# Properties predicted by machine learning for known or invented materials

When the TiN (100) [Fm-3m]/ZrO2 (110) [Fm-3m] interface is calculated with ML-r2SCAN+rVV10 (remark: this method failed a lab check), the ideal work of separation is 1.49 J/m^2.
We ran ML-HSE06 + spin-orbit coupling on Ga0.3125In0.6875As/Ge0.28125Si0.71875 on a (001) Ge substrate (remark: this method failed a lab check) and found that its VBM of In0.6875Ga0.3125As relative to Si0.71875Ge0.28125 is 0.15 eV.